Estimated by a model fitted to DFT

Q: What does surrogate HSE06 give for Mn on C's site next to Ru on Si's site in 4H-SiC (space group P63mc)?
A: The binding energy (positive if they attract) (Fermi level at the conduction band's bottom) is 1.11 eV.

Q: What does ML-predicted HSE06 give for a defect pair of a W atom occupying an Al lattice site and a Cl atom occupying a N lattice site in AlN?
A: The binding energy (positive if they attract) (between neutral defects) is 2.72 eV.

Q: What does ML-estimated HSE06 give for a defect pair of interstitial K and interstitial Co in Si?
A: The binding energy (positive if they attract) (Fermi level at the conduction band's bottom) is 0.2 eV.

Q: What does ML-estimated HSE06 give for a defect pair of interstitial F and a Li atom occupying a Hf lattice site in HfO2 (space group #29)?
A: The binding energy (positive if they attract) (Fermi level at the conduction band's bottom) is 0.14 eV.

Q: What does surrogate HSE06 give for Lu on Si's site next to interstitial H in α-quartz SiO2 (space group P3221)?
A: The binding energy (positive if they attract) (Lu_Si(-1) + H_i(-1) → Lu_Si–H_i(-2)) is -0.48 eV.

Task: estimate the ML-estimated HSE06 result for a defect pair of interstitial Cl and a Nb atom occupying a Zr lattice site in m-ZrO2.
Answer: binding energy (positive if they attract) (between neutral defects) 0.66 eV